Surrogate-model predictions

1. InGaZnO4 (P2/m), Ag on Zn's site next to W on Zn's site, an ordered alloy: ML-DFT-HSE06 (remark: shallow levels aren't counted) transition level ε(+2/+1) measured from the VBM 2.42 eV
2. β-Si$_{3}$N$_{4}$ (P6$_{3}$/m), pair made of a Sc-on-Si substitution and interstitial Fe: ML-DFT-HSE06 binding energy E$_{b}$ (> 0 is attractive) for E$_{F}$ at midgap 1.03 eV
3. h-BN (P6$_{3}$/mmc), pair made of a Sn-on-B substitution and interstitial H: ML-DFT-HSE06 binding energy E$_{b}$ (> 0 is attractive) for (Sn$_{B}$–H$_{i}$)$^{+2}$ formed from Sn$_{B}^{+1}$ + H$_{i}^{+1}$ -0.44 eV
4. monoclinic ordered Hf$_{0.5}$Zr$_{0.5}$O$_{2}$ (Pc), pair made of an Al-on-Hf substitution and a S-on-O substitution, atomically ordered alloy: estimated DFT-HSE06 (remark: shallow levels aren't counted) transition level ε(+7/+5) measured down from the CBM 4.75 eV